Predictions of a model fitted to DFT for possibly hypothetical materials (not calculations):

| compound | method | E_c − E_F at the interface [eV] |
|---|---|---|
| Ag(001)–ZnTiO3(0001) interface | ML-r2SCAN+rVV10 with HSE06 band edges | 2.00 |
| Cr(110)–LaOBr(001) interface | ML-r2SCAN+rVV10 with HSE06 band edges | 1.22 |